SrSc3N4 (#194) by ML-r²SCAN → cohesive energy 5.84 eV/atom
Ca4Sc3Ba (#139) by ML-r²SCAN → width of hyperbolic range 0.000 eV
BaHf(TlO3)2 (#148) by ML-r²SCAN → longitudinal sound speed 4.10 km/s
rhombohedral Ba2BiSbO6(11-20) deposited on cubic InP(110) by ML-r2SCAN+rVV10 → interface dipole -0.75 eV